# Approximate values from a learned model for possibly hypothetical materials

When Cr and Se on each other's sites in Cu4CrSe5 (P-3m1) (charge: 0) is calculated with ML-r2SCAN meta-GGA, the formation energy of a pair of neighbouring anti-site defects is 3.1 eV.

When the crystalline Ir3YN4/amorphous ZrO2 interface, interfacial oxygen 4.5 nm⁻² is calculated with ML-r2SCAN meta-GGA (remark: a learned potential made the glass), the unrelaxed W_sep is 3.7 J/m².

When a (100)-oriented surface of PdP3 (Im-3, #204) is calculated with ML-r2SCAN+rVV10, the E_vac − EF is 5.2 eV.

When TlCd(NO2)3 (R3) is calculated with ML-r2SCAN meta-GGA, the me* is 5 m_e.

We ran ML-HSE06 hybrid DFT on Cu2MgSiS4 (I-42m, #121) and found that its predicted energy band gap is 3.0 eV.

When the interchange of one Ga atom and one Ge atom in GaGe2AsTe6 (R3, #146) (charge: 0) is calculated with ML-r2SCAN+rVV10, the formation energy of a pair of neighbouring anti-site defects is 0.3 eV.

When Ga4Cu2Rh2Se13 (Pmn21, #31) is calculated with ML-r2SCAN+rVV10, the predicted energy band gap is 0.1 eV.

We ran ML-DFT (PBEsol) on a (001)-oriented surface of Cs2PbSi (I-4c2, #120) and found that its surface formation energy is 0.2 J/m².

When Cs2HgSnS4 (I-42m, #121) is calculated with ML-r2SCAN meta-GGA, the enthalpy of formation is -0.9 eV/atom.

When PtSi10O2N8H8 (P-1, #2) is calculated with ML-r2SCAN+rVV10 and HSE06, the static εr is 5.1.

When a Pb(001)/SiO2(100) (rutile structure) stack is calculated with ML-r2SCAN+rVV10 with HSE06 band edges, the electron Schottky barrier is 1.7 eV.

We ran ML-r2SCAN meta-GGA on MoNiP (Pnma, #62) and found that its plasma frequency is 2.9 eV.

When the (011) surface of Cu2ZrF8 (I222) is calculated with ML-r2SCAN meta-GGA, the surface formation energy is 0.4 J/m².

When Li_Be in Li6BeO4 (Pmmn, #59) (at the chemical potential limit most favorable to the defect) is calculated with ML-r2SCAN with HSE06 band edges (remark: further charges may be stable), the formation energy (EF = Eg/2) is -0.9 eV.

We ran ML-r2SCAN meta-GGA on amorphous 32.5Nb2O5-43.7TiO2-14.6TeO2-9.3SiO2 (mol%) (remark: a learned potential made the glass) and found that its εs is 23.

We ran ML-r2SCAN, quasi-harmonic to first order on Co10Rh11Cr5 (P4/mmm, #123) and found that its average linear CTE at 300 K (r2SCAN) is 11 ppm/K.